These calculated values have been blurred a little, so none is exact.

The approximate r2SCAN functional places the vacancy formation energy for Mo migration by the vacancy mechanism in Au (Fm-3m, fcc, on Au's site, paired with a vacancy of Au) at 0.17 eV.
In approximate r2SCAN, the segregation energy (from the interior of AlAs) associated with Sn in place of Al or Ga at the interface of AlAs on GaAs(001) (0.78×10¹⁴ per cm²) is about 0.0 eV.
Checked the approximate HSE06 transition level below conduction band (+1/0) for the complex formed by hydrogen at an interstitial site and yttrium on the hafnium site in zircon-type HfSiO₄ and got about 7.21 eV.
The table lists the approximate HSE06 binding energy (positive if they attract) (Fermi level at the valence band's top) for the complex formed by selenium on the arsenic site and indium on the gallium site in GaAs as 0.01 eV.
Estimated segregation energy per defect for a Σ3(111) grain boundary in Cu with O in hole 1 and its roomy atom taken out and S for its tight atom, in a 4-fold cell (approximate r²SCAN (Ansatz, on a learned potential's structure, mesh ang: 32)): about -0.8 eV.
With exchange and correlation described by approximate HSE06, the binding energy (positive if they attract) (Fermi level at the conduction band's bottom) for Mg on Si's site next to Ti on Si's site in 4H-SiC (P63mc) is -0.04 eV.
For a NiO(100) [Fm-3m]/CaS(100) [Fm-3m] heterostructure, the approximate r²SCAN+rVV10 with HSE06 band edges valence offset (film less substrate) is 0.4 eV.
In the case of bromine interstitial migration in GaN (+1 charge state) (remark: In r2SCAN a form with the displaced host atom further from the guest, or the host further rearranged, lies up to 0.2 eV below the lowest compact form), the upper bound on the migration barrier (in all three dimensions) from approximate r2SCAN is about 0.67 eV.
If you need the transition level below conduction band (+4/+3) for the complex formed by phosphorus on the carbon site and chlorine on the carbon site in 4H-SiC (P6₃mc) (remark: Cl_C–P_C(+4) may not be converged), approximate HSE06 gives about 1.51 eV.
Method: approximate r²SCAN+rVV10 with HSE06 band edges; property: conduction offset (film less substrate); structure: an AgCoO₂(0001) [P6₃/mmc]/CaPtF₆(01-12) [R-3] heterostructure; value: about 0.6 eV.
The approximate r2SCAN number for the unrelaxed work of separation of Au₃Ta on amorphous HfSiO₄ (remark: a learned potential made the glass) is about 0.3 J/m².
At the approximate r²SCAN+rVV10 with HSE06 band edges level, the hole barrier from the lower sheet into the upper for TiNBr on CdI2 (remark: this method failed a lab check: barrier for holes) is 0.6 eV.
